# A fitted model's guesses for possibly hypothetical materials (not simulated directly)

Q: What does ML-r²SCAN+U give for AgCoF5 (space group C2/m, #12) (for T = 300 K)?
A: The isotopically pure lattice thermal conductivity is 2.54 W/mK.

Task: estimate the ML-r2SCAN meta-GGA result for Sc17AlIr6O36(100) surface (space group P1, #1) (from the bulk band edges).
Answer: ionization potential 4.23 eV

Q: What does ML-r²SCAN and HSE06 give for CuMg3O(PO4)2 (space group C2/m, #12)?
A: The electronic part of the relative permittivity (ε_el) is 2.73.

Q: What does an ML model of the study of adsorption in HSE06 (starting from r²SCAN's structures) give for the (011) surface of NbMoBC (space group Cmcm)?
A: The HSE06 adsorption energy of O is -1.01 eV.

Task: estimate the ML-r²SCAN+rVV10 result for Ba3Rh2In2 (space group C2/m, #12).
Answer: estimated band gap 0.00 eV

Q: What does ML-r²SCAN+rVV10 give for Cs2RbPb2Cl7 (space group I4/mmm, #139)?
A: The effective mass of a hole (m*_h) is 0.36 m_e.

Q: What does ML-r2SCAN meta-GGA give for KCa4P2Te3 (space group P4/mmm, #123)?
A: The heat of formation is -1.45 eV atom⁻¹.

Task: estimate the ML-r2SCAN meta-GGA result for HfNbTc(211) surface (space group Imma, #74).
Answer: γ_surf 2.68 J m⁻²

Q: What does ML-r²SCAN+U and HSE06 give for Ag2VCoF6 (space group P2_1/c, #14)?
A: The static ε_r is 9.2.

Task: estimate the ML-r2SCAN meta-GGA result for Sr4Zn7In7Si2 (space group P1) (remark: without LO-TO splitting).
Answer: ω_max(Γ) 270 cm^-1

Task: estimate the ML-r²SCAN+D3 result for amorphous Ga19Ti8As32Se41 (remark: a learned potential made the glass).
Answer: formation energy -0.39 eV atom⁻¹

Task: estimate the ML-r²SCAN and r²SCAN+rVV10 result for CsK4Rb3Si4Se4S8 (space group Cm).
Answer: electronic part of the relative permittivity (ε_el) 3.44

Task: estimate the ML-HSE06 hybrid DFT result for FrKAs (space group P-1, #2).
Answer: estimated band gap 0.50 eV

Q: What does ML-HSE06 hybrid DFT give for Ba9Sr3O14 (space group P4/nmm)?
A: The electronic part of the relative permittivity (ε_el) is 3.53.

Task: estimate the ML-r2SCAN meta-GGA result for Y3In7PtRh3 (space group I-42m, #121).
Answer: modulus of rigidity 34.2 GPa

Q: What does ML-r2SCAN meta-GGA give for ZnAlON (space group Pmc21)?
A: The average linear thermal expansion coefficient at room temperature is 4.8 ppm/°C.